Q: What does ML-r2SCAN with HSE06's shift give for amorphous S47Si36In17 oxide (remark: a learned potential made the glass; this method failed a lab check)?
A: The estimated Tauc gap is 5.4 eV.

Q: What does ML-r2SCAN give for potassium yttrium pyrophosphate [P2₁/c, No. 14] (remark: without LO-TO splitting)?
A: The highest-frequency Γ mode without LO–TO splitting is 1237 cm^-1.

Q: What does ML-r2SCAN+rVV10 give for the interface between Na(110) and Bi₂O₃(1̄01) (bismite structure) (remark: this method failed a lab check)?
A: The work of separation is 0.7 J/m2.

Task: estimate the ML model of the study of adsorption in HSE06+D4 (starting from r2SCAN's structures) result for a SbGeAsS(112̄0) slab [R3m, No. 160].
Answer: adsorption energy E_ads of OH calculated using HSE06 with the D4 dispersion correction -0.2 eV

Q: What does an ML model of a dielectric-dependent hybrid + SOC give for the junction between β-(AlₓGa₁₋ₓ)₂O₃ (x = 0.375) and β-AlInₓGa₁₋ₓO₃ (x = 0.5) grown on β-Ga₂O₃(010) (remark: this method failed a lab check)?
A: The conduction band lineup (second layer measured from the first layer) is -0.7 eV.

Task: estimate the ML-HSE06 + SOC result for GaP0.1875Sb0.8125/AlAs0.3125Sb0.6875 on GaP(001) (remark: this method failed a lab check).
Answer: conduction band lineup (second layer measured from the first layer) -0.3 eV

Q: What does ML-r2SCAN with HSE06 band edges give for CoGa on GaN(10-10) (remark: this method failed a lab check)?
A: The n-type barrier height is 1.0 eV.

Task: estimate the ML-HSE06 result for the (10-11) surface of CaLa2SnO6 [R-3] (from the bulk band edges).
Answer: ionization potential 4.6 eV

Task: estimate the ML-r2SCAN result for a Co₂ZnGe₂(331) slab [P4̄3m, No. 215].
Answer: surface energy σ 1.3 J/m2

Task: estimate the ML-r2SCAN+U+rVV10 result for the (20-1) surface of ZrTiO3 [C2].
Answer: surface energy σ 1.5 J/m2

Task: estimate the ML-r2SCAN+U result for Mg7Cu8PbO16 [Pna21].
Answer: elastic shear modulus 65 GPa

Q: What does ML-r2SCAN give for ScPdRu [F4̄3m, No. 216]?
A: The bulk resistivity at room temperature is 21 μΩ cm.

Task: estimate the ML-r2SCAN+rVV10 result for amorphous AsSbTeSe (atomic ratio As:Sb:Te:Se = 6:31:16:47) (remark: a learned potential made the glass).
Answer: formation energy per atom (E_form) -0.1 eV atom⁻¹

Task: estimate the ML-r2SCAN result for a neutral missing vanadium atom in Ba₃LaV₃O₁₀ [P4/mmm, No. 123] (vanadium chemical potential at its upper limit).
Answer: energy of formation 3.5 eV

Task: estimate the ML-HSE06 result for V₄SbS₈ [F4̄3m, No. 216].
Answer: estimated bandgap 0.1 eV

Task: estimate the ML-r2SCAN result for Eu₂LaIr₈Ge₆Si₂Bi [P4/mmm, No. 123].
Answer: estimated bandgap 0.0 eV

Q: What does ML-r2SCAN give for Ba₃Rh₂Ge₄ [P2₁/m, No. 11]?
A: The bulk modulus B0 is 49 GPa.

Task: estimate the ML-HSE06 result for hexagonal terbium indate [P6₃cm, No. 185].
Answer: static relative permittivity 12

Q: What does ML-r2SCAN give for ordered Sr₀.₈₇₅Ca₀.₁₂₅TiO₃ [Pm3̄m, No. 221]?
A: The lattice contribution to the thermal conductivity at 300 K (directional average, single isotope per element, r2SCAN + BTE) is 4 W/m·K.

Task: estimate the ML-r2SCAN+rVV10 with HSE06 band edges result for rhombohedral RbTmO₂(0001) on tetragonal GeO₂(101) (remark: 4f levels left out).
Answer: valence band lineup (film measured from the substrate) 2.9 eV

Task: estimate the ML-r2SCAN result for zinc hexafluorostannate [R3̄, No. 148] (at a temperature of 300 K).
Answer: κ_lat without phonon-isotope scattering 5 W/m·K

Task: estimate the ML-r2SCAN+rVV10 result for a NaY₇Ag₂₁Cl₄₃(111) slab [C2/m, No. 12].
Answer: ionization potential 6.4 eV

Task: estimate the ML-r2SCAN result for a Ru₃Sr gate electrode on amorphous ZrO₂ (remark: a learned potential made the glass; this method failed a lab check).
Answer: effective work function 3.6 eV

Task: estimate the ML model of a dielectric-dependent hybrid + SOC result for the junction between Ba₀.₅Pb₀.₅Zr₀.₅Sn₀.₅O₃ and SrHfO₃ grown on SrZrO₃(001) (remark: this method failed a lab check).
Answer: conduction band lineup (second layer measured from the first layer) 1.3 eV

Q: What does ML-HSE06 give for YSc₂SiC [P4/mmm, No. 123]?
A: The estimated bandgap is 0.0 eV.

Q: What does ML-r2SCAN give for amorphous Si32Sb16Se52 (remark: a learned potential made the glass)?
A: The DC dielectric constant is 9.

Task: estimate the ML-HSE06 result for amorphous La55Al23Si22 oxide (remark: a learned potential made the glass).
Answer: estimated band gap including tail states 5.4 eV

Task: estimate the ML-r2SCAN with HSE06 band edges result for N substituting for O in silica [P3₂21, No. 154] (remark: further charges may be stable).
Answer: charge-state transition level (-1/0) referenced to the VBM 3.8 eV

Q: What does ML-r2SCAN give for a single Ti ↔ Hf site swap in ordered Hf₀.₇₅Ti₀.₂₅O₂ [P4̄3m, No. 215] (charge: 0)?
A: The formation energy of a close antisite pair is 0.5 eV.

Q: What does ML-r2SCAN give for La₂Pd₂GeBi [P6̄m2, No. 187]?
A: The elastic shear modulus is 26 GPa.

Q: What does ML-r2SCAN+rVV10 give for TiTeS₂O₈ [Cc, No. 9]?
A: The bulk modulus B0 is 39 GPa.

Q: What does ML-r2SCAN+rVV10 give for the rhombohedral RbLaS₂(101̄1)/tetragonal Sr₂TiO₄(001) interface (remark: this method failed a lab check)?
A: The work of separation is 0.4 J/m2.